Learned estimates of DFT results for known or invented materials (not first-principles results)

formula, theory, remark, n-type SBH [eV]
"cubic gold(111) contact on KTeBr3(110) (Pm-3m), fit 3", ML-r2SCAN+rVV10 with HSE06 band edges, this method failed a lab check, 0.40